Task: estimate the ML-HSE result for Ni5 O13 Sr3 Zr1 [No. 182].
Answer: estimated VBM–CBM gap 2.44 eV